Properties predicted by machine learning for possibly hypothetical materials (not calculations)

* NaGdSeO6 [Imma]: ML-DFT-r2SCAN me* 0.7 m_e
* Al3 Br1 Ge3 K4 O12 [P4̄3n]: ML-DFT-r2SCAN me* 0.5 m_e
* Mg1 Se5 Zn4 [I4̄m2]: ML-r²SCAN+rVV10 me* 0.15 m_e
* C₆H₄MoP₆O₈Zn₂ [I4̄2m]: ML-r²SCAN+rVV10 me* 8 m_e
* Cs3Ba3Eu3Sc2Bi7 [C2/m]: ML-r²SCAN+rVV10 me* 0.8 m_e
* Cl6 Ti1 V2 [P3̄1m]: ML-r²SCAN+U me* 10 m_e
* Cl3 I5 In3 Sb1 Sn1 Y1 [P1̄]: ML-r²SCAN+rVV10 me* 0.8 m_e
* K3 O4 Re1 [I4̄2m]: ML-r²SCAN, without spin-orbit coupling, over all directions me* 4 m_e
* ZnScMoS4 [Cm]: ML-DFT-r2SCAN me* 1.0 m_e
* Ga1 O24 Sr10 V5 [P1]: ML-DFT-r2SCAN me* 16 m_e
* H7 K1 Mg2 Na2 [I4/mmm]: ML-DFT-r2SCAN me* 0.6 m_e
* Cl5 F1 K6 [C2/m]: ML-r²SCAN+rVV10 me* 0.5 m_e
* La2HAsO2 [Cmcm]: ML-DFT-r2SCAN me* 0.6 m_e
* Ca1 Ga1 Nb1 O5 [C2/c]: ML-DFT-r2SCAN me* 1.1 m_e
* Br1 Cl2 H1 K4 [P2/m]: ML-r²SCAN+rVV10 me* 0.9 m_e
* O2 S4 Sn1 Ti2 [I4₁/amd]: ML-DFT-r2SCAN me* 0.5 m_e